Properties predicted by machine learning for real and hypothetical materials

According to ML-DFT-r2SCAN, AuHf₄Y₁₄Se₆O₄ (C2/m) has an unscreened Drude plasma energy of 1.9 eV.

According to ML-DFT-r2SCAN, Au₄ScHf₃La₄ (Cc) has a lowest plasmon energy ħω_pl of 12 eV.

At the ML-DFT-r2SCAN level, GaPtTa₆ (Pm-3) shows a hydrostatic bulk modulus of 222 GPa.

According to ML-DFT-r2SCAN, ZrTi4Ge8Rh5Au2 (P-4m2) has an imaginary part of the interband dielectric function at 1 eV of 31.

At the ML-r2SCAN+rVV10 level, amorphous InTiBiLaOx (In:Ti:Bi:La = 30:31:21:18) (remark: a learned potential made the glass) shows a ⟨CN_cation⟩ of 5.7.

According to ML-DFT-r2SCAN, Mn₂CeSi₂ (I4/mmm) has an energy by which FM order is favored over the best competing order of -83 meV per magnetic atom.

According to ML-DFT-r2SCAN, Zn₉Cu₂Zr (I4₁/amd) has a reflectance at 633 nm of 59 %.

At the ML-r2SCAN and r2SCAN+rVV10 level, C₃H₃N₇O₃ (P-1) shows an index of refraction of 1.7.

According to ML-DFT-r2SCAN, YLaGe₁₇ (R3m) has an imaginary part of the interband dielectric function at 0.75 eV of 13.

At the ML-DFT-r2SCAN level, Zr₃LiK₃O₈ (R-3m) shows a r2SCAN gap without SOC of 4.4 eV.

At the ML-DFT-r2SCAN level, Rh₂MgZr (Fm-3m) shows a reflectance at 633 nm of 52 %.

At the ML-r2SCAN shifted to the HSE06 gap with spin–orbit coupling level, Bi₂SrSb₂O₉ (I4/mmm) shows a birefringence at 589 nm of 0.04.

At the ML-DFT-r2SCAN level, Sn₂AuMn₆ (P-62m) shows an imaginary part of the interband dielectric function at 0.5 eV of 51.

According to ML-r2SCAN+rVV10, trigonal Sb₂Te(0001) on hexagonal Hf(10-11) has a contact potential difference Φ(film) − Φ(substrate) of 0.4 eV.

According to ML-DFT-r2SCAN, SrMgSn7PdPt6 (Cmm2) has a reflectance at 450 nm of 52 %.

According to ML-r2SCAN+rVV10, Sc₂YK₃Se₆ (C2/m) has an estimated hydrostatic deformation potential of the gap (dE_g/dlnV) of 2.0 eV.

At the ML-r2SCAN+rVV10 shifted to the HSE06 gap level, RbLiPbCl6 (P312) shows a photon energy hν at the 1 per micron onset of direct absorption of 2.9 eV.

According to ML-r2SCAN+rVV10, Cmcm KCuO2(010) on P63/mmc GaSe(0001) has an interface dipole barrier of -0.8 eV.

At the ML-DFT-r2SCAN level, Cu₅BaSi₂ (Immm) shows a shear wave velocity of 2.4 km/s.

According to ML-r2SCAN+rVV10, Ni2SiTe4 (R-3m) has a solar absorptance α_s (opaque) of 44 %.

According to ML-r2SCAN+rVV10, PtRb₂Ge₂ (Cmcm) has a cohesive energy of the solid of 3.5 eV atom⁻¹.

According to ML-DFT-r2SCAN, Ca2Pd3Ag (R-3m) has a universal elastic anisotropy (A_U) of 0.5.

At the ML-DFT-r2SCAN level, Ga₂Pt₃As (Pnma) shows a −ε_1/ε_2 at 633 nm of 0.2.

According to ML-r2SCAN+U+rVV10 shifted to the HSE06 gap, C12H24Ba2Cl2N4NiO18 (P-1) has an Abbe coefficient of 37.